Machine-learning estimates, not calculations

4H-SiC (P63mc), Lu on C's site next to Sc on Si's site
functional: ML-estimated HSE06 hybrid DFT
binding energy Eb for (Lu_{C}–Sc_{Si})^{••} formed from Lu_{C}^{••} + Sc_{Si}^{×} (positive means attraction): 2.15 eV

ordered Hf0.5Zr0.5O2 (Pc), defect pair of Al at the Hf position and Ge at the Zr position (AlHf–GeZr), ordered alloy phase
functional: surrogate HSE06 hybrid DFT
remark: shallow levels aren't counted
(-1/0) defect level above the top of the valence band: 1.07 eV

monoclinic ZrO2 (P21/c), Sr on Zr's site next to interstitial Ni
functional: estimated HSE06 hybrid DFT
binding energy Eb for Fermi energy at the conduction band edge (positive means attraction): 0.17 eV

zinc-blende SiGe (F-43m), Sn on Ge's site next to interstitial vanadium (V, which isn't a vacancy), an ordered alloy
functional: ML-estimated HSE06 hybrid DFT
binding energy Eb for (Sn_{Ge}–vanadium_{i})^{•} formed from Sn_{Ge}^{×} + vanadium_{i}^{•} (positive means attraction): 0.2 eV

β-Si3N4 (P63/m), defect pair of B at the Si position and C at the Si position (BSi–CSi)
functional: ML-HSE06 hybrid DFT
binding energy Eb for neutral defects (positive means attraction): 0.92 eV

wurtzite ZnO (P63mc), defect pair of Se at the O position and a Zn-site vacancy (SeO–VZn)
functional: estimated HSE06 hybrid DFT
binding energy Eb for neutral defects (positive means attraction): 2.85 eV

zinc-blende GaAs, defect pair of Be at the Ga position and Fe in an interstitial position (Be_{Ga}–Fe_{i})
functional: ML-estimated HSE06 hybrid DFT
binding energy Eb for (Be_{Ga}–Fe_{i})^{×} formed from Be_{Ga}′ + Fe_{i}^{•} (positive means attraction): 0.53 eV

α-quartz SiO2 (P3221), defect pair of P at the O position and Na in an interstitial position (P_{O}–Na_{i})
functional: ML-estimated HSE06 hybrid DFT
binding energy Eb for neutral defects (positive means attraction): 4.7 eV

monoclinic HfO2 (P21/c), defect pair of Ni at the Hf position and C in an interstitial position (Ni_{Hf}–C_{i})
functional: ML-predicted HSE06 hybrid DFT
remark: shallow levels aren't counted
(-4/-2) defect level above the top of the valence band: 4.33 eV

rutile GeO2 (P42/mnm), Y on Ge's site next to interstitial Cu
functional: surrogate HSE06 hybrid DFT
binding energy Eb for neutral defects (positive means attraction): 3.86 eV

HfSiO4 (I41/amd), Ge diffusing interstitially, zircon-type, doubly positive
functional: ML-r2SCAN meta-GGA
migration barrier: 0.78 eV

GaN (P63mc), Mn diffusing interstitially, wurtzite, triply positive
functional: ML-r2SCAN meta-GGA
migration barrier: 1.23 eV

diamond-cubic Ge, defect pair of a substitutional Sb atom and Cl in an interstitial position (Sb_{Ge}–Cl_{i})
functional: ML-HSE06 hybrid DFT
binding energy Eb for (Sb_{Ge}–Cl_{i})^{•} formed from Sb_{Ge}^{•} + Cl_{i}^{×} (positive means attraction): 0 eV

α-Al2O3, defect pair of Fe at the Al position and Ga at the Al position (FeAl–GaAl)
functional: ML-predicted HSE06 hybrid DFT
binding energy Eb for (Fe_{Al}–Ga_{Al})′ formed from Fe_{Al}′ + Ga_{Al}^{×} (positive means attraction): 0.02 eV

cubic InP (F-43m), defect pair of Si at the P position and F in an interstitial position (Si_{P}–F_{i})
functional: surrogate HSE06 hybrid DFT
binding energy Eb for neutral defects (positive means attraction): 1.38 eV

A-type La2O3, defect pair of F at the O position and Se at the O position (FO–SeO)
functional: ML-estimated HSE06 hybrid DFT
remark: shallow levels aren't counted
(+1/+3) defect level below the bottom of the conduction band: 3.74 eV

h-BN (P63/mmc), defect pair of Li at the B position and Si at the B position (LiB–SiB)
functional: ML-predicted HSE06 hybrid DFT
binding energy Eb for neutral defects (positive means attraction): 3.48 eV

diamond (C), defect pair of a substitutional B atom and F in an interstitial position (B_{C}–F_{i})
functional: ML-HSE06 hybrid DFT
binding energy Eb for neutral defects (positive means attraction): 0.28 eV

bixbyite In2O3, defect pair of Re at the In position and an O-site vacancy (ReIn–VO)
functional: estimated HSE06 hybrid DFT
remark: shallow levels aren't counted
(+5/+6) defect level above the top of the valence band: 0.69 eV

2H-MoS2 (P63/mmc), Ba on Mo's site next to interstitial Na
functional: surrogate HSE06 hybrid DFT
remark: shallow levels aren't counted
(-1/0) defect level above the top of the valence band: 0.37 eV

CdTe (F-43m), Te-vacancy-assisted migration of Te-site O, zinc-blende, net charge 0
functional: surrogate HSE06 hybrid DFT
migration barrier: 1.86 eV

cassiterite (SnO2), defect pair of Cu in an interstitial position and H in an interstitial position (Cu_{i}–H_{i})
functional: estimated HSE06 hybrid DFT
binding energy Eb for neutral defects (positive means attraction): 0.01 eV

β-Ga2O3, defect pair of Be in an interstitial position and the Ga self-interstitial (Be_{i}–Ga_{i})
functional: ML-estimated HSE06 hybrid DFT
binding energy Eb for Fermi level at the host's own trapped hole's level (positive means attraction): -1.47 eV

CuAu-I ordered InGaAs2 (P-4m2), Nb on In's site next to a vacancy of Ga, an ordered alloy
functional: estimated HSE06 hybrid DFT
binding energy Eb for (Nb_{In}–V_{Ga})′ formed from Nb_{In}^{×} + V_{Ga}′ (positive means attraction): 1.17 eV

2H-WSe2 (P63/mmc), Re on W's site next to Ta on W's site
functional: surrogate HSE06 hybrid DFT
binding energy Eb for Fermi energy at the valence band edge (positive means attraction): 0.37 eV

zinc-blende GaP, defect pair of As at the P position and Zn at the Ga position (AsP–ZnGa)
functional: surrogate HSE06 hybrid DFT
binding energy Eb for (As_{P}–Zn_{Ga})^{×} formed from As_{P}^{×} + Zn_{Ga}′ + h⁺ (positive means attraction): 0.14 eV

AlLaO3 (R-3c), In diffusing interstitially, rhombohedral, singly positive
functional: surrogate r2SCAN meta-GGA
migration barrier: 1.08 eV

Si2N2O (Cmc21), F diffusing interstitially, orthorhombic, singly positive
functional: ML-r2SCAN meta-GGA
migration barrier: 1.42 eV

2H-AlN, defect pair of Sn at the Al position and C in an interstitial position (Sn_{Al}–C_{i})
functional: ML-HSE06 hybrid DFT
remark: shallow levels aren't counted
(-3/-1) defect level above the top of the valence band: 5.28 eV

ZnS (F-43m), Nb diffusing interstitially, zinc-blende, singly positive
functional: ML-predicted HSE06 hybrid DFT
migration barrier: 1.1 eV

TiO2 (I41/amd), Re diffusing interstitially, anatase, triply positive
functional: estimated r2SCAN meta-GGA
migration barrier: 1.76 eV

cubic Y2O3, defect pair of Sn at the Y position and W at the Y position (SnY–WY)
functional: ML-predicted HSE06 hybrid DFT
binding energy Eb for (Sn_{Y}–W_{Y})′ formed from Sn_{Y}′ + W_{Y}^{×} (positive means attraction): 0.58 eV